ML-HSE06 predicts that Cl on O's site in SrO (P63mc) (remark: further charges may be stable) has an E(+/0) - E_VBM of 4.03 eV.

ML-r2SCAN with HSE06 band edges gives a Ga interstitial in rubidium gallium molybdenum oxide RbGaMo₂O₈ (#12) (remark: further charges may be stable) an E(+/0) - E_VBM of 4.10 eV.

ML-r2SCAN with HSE06 band edges gives Mg at the Li position in lithium gold oxide Li₃AuO₂ (#136) (remark: further charges may be stable) an E(+/0) - E_VBM of 2.70 eV.

ML-r2SCAN with HSE06 band edges gives vanadium at the W position in yttrium tungsten nitride YWN₃ (#11) (remark: further charges may be stable) an E(+/0) - E_VBM of 0.45 eV.

ML-r2SCAN with HSE06 band edges predicts that Li at the Cd position in cadmium calcium sulfide CdCaS₂ (#33) (remark: further charges may be stable) has an E(+/0) - E_VBM of 0.61 eV.

ML-r2SCAN with HSE06 band edges predicts that Te at the N position in MgB₉N (#166) (remark: further charges may be stable) has an E(+/0) - E_VBM of 2.28 eV.

ML-r2SCAN with HSE06 band edges gives Al at the Zn position in Li₁₄MgZn₂Sb₂S₇ (#43) (remark: further charges may be stable) an E(+/0) - E_VBM of 1.93 eV.

ML-r2SCAN with HSE06 band edges gives interstitial Al in AlF3 (Cmcm) (remark: further charges may be stable) an E(+/0) - E_VBM of 8.48 eV.

ML-HSE06 predicts that a F vacancy in thallium aluminum fluoride Tl₄AlF₇ (#161) (remark: further charges may be stable) has an E(+/0) - E_VBM of 3.46 eV.

ML-r2SCAN with HSE06 band edges gives Os vacancy in HfZrOsPdSb2 (R3m) (remark: further charges may be stable) an E(+/0) - E_VBM of 0.88 eV.

ML-DD-RSH-CAM predicts that Sc on Y's site in Y3CuGeSe7 (P63) (remark: further charges may be stable) has an E(+/0) - E_VBM of 0.04 eV.

ML-HSE06 predicts that In on Cd's site in Cu2CdGeTeSe3 (Cm) (remark: further charges may be stable) has an E(+/0) - E_VBM of 0.78 eV.

ML-r2SCAN with HSE06 band edges gives Fe at the Al position in rubidium potassium aluminum phosphide RbK₂AlP₂ (#72) (remark: further charges may be stable) an E(+/0) - E_VBM of 0.36 eV.

ML-HSE06 predicts that a S vacancy in calcium scandium gallium sulfide Ca₂ScGaS₅ (#36) (remark: further charges may be stable) has an E(+/0) - E_VBM of 2.77 eV.

ML-r2SCAN with HSE06 band edges predicts that an O vacancy in ErMoO₄F (#12) (remark: further charges may be stable; 4f levels left out) has an E(+/0) - E_VBM of 4.51 eV.

ML-HSE06 gives V on Zr's site in Ba2Zr7O16 (R-3) (remark: further charges may be stable) an E(+/0) - E_VBM of 2.28 eV.

ML-HSE06 predicts that Mo at the Tc position in potassium technetium oxide KTcO₄ (#88) (remark: further charges may be stable) has an E(+/0) - E_VBM of 1.79 eV.

ML-HSE06 gives Li at the Hg position in Ag₂HgSiS₄ (#7) (remark: further charges may be stable) an E(+/0) - E_VBM of 0.05 eV.

ML-r2SCAN with HSE06 band edges predicts that Mg on Ra's site in RaMgB2O5 (P21/c) (remark: further charges may be stable) has an E(+/0) - E_VBM of 1.18 eV.

ML-r2SCAN with HSE06 band edges predicts that Mo on the N site in strontium molybdenum nitride Sr₃MoN₄ (#31) (remark: further charges may be stable) has an E(+/0) - E_VBM of 2.21 eV.

ML-HSE06 gives Sm at the K position in potassium tin oxide K₄SnO₄ (#2) (remark: further charges may be stable; 4f levels left out) an E(+/0) - E_VBM of 3.61 eV.

ML-HSE06 predicts that Zr at the Bi position in bismuth oxide Bi₂O₃ (#12) (remark: further charges may be stable) has an E(+/0) - E_VBM of 2.75 eV.

ML-HSE06 gives Fe on Er's site in NaErS2 (R-3m) (remark: further charges may be stable; 4f levels left out) an E(+/0) - E_VBM of 0.01 eV.

ML-r2SCAN with HSE06 band edges predicts that Cl at the O position in sodium oxide Na₂O₂ (#189) (remark: further charges may be stable) has an E(+/0) - E_VBM of 0.90 eV.

ML-DD-RSH-CAM gives La at the Ca position in calcium magnesium germanide CaMgGe (#62) (remark: further charges may be stable) an E(+/0) - E_VBM of 0.22 eV.

ML-HSE06 predicts that F at the S position in Si₂Se₃S (#8) (remark: further charges may be stable) has an E(+/0) - E_VBM of 1.06 eV.

ML-HSE06 gives a Ca interstitial in lithium calcium phosphide LiCaP (#129) (remark: further charges may be stable) an E(+/0) - E_VBM of 1.66 eV.

ML-DD-RSH-CAM predicts that a F vacancy in bismuth zinc fluoride BiZnF₅ (#14) (remark: further charges may be stable) has an E(+/0) - E_VBM of 6.20 eV.

ML-DD-RSH-CAM gives Zr at the Y position in spinel Y₂MgSe₄ (remark: further charges may be stable) an E(+/0) - E_VBM of 2.18 eV.

ML-HSE06 predicts that vanadium on the Mn site in manganese vanadium oxide Mn₂V₂O₇ (#12) (remark: further charges may be stable) has an E(+/0) - E_VBM of 1.84 eV.

ML-r2SCAN+rVV10 with HSE06 band edges predicts that Te at the Br position in Nb₃SBr₇ (#156) (remark: further charges may be stable) has an E(+/0) - E_VBM of 0.17 eV.

ML-HSE06 predicts that Ba at the O position in La₂SiO₅ (#15) (remark: further charges may be stable) has an E(+/0) - E_VBM of 4.88 eV.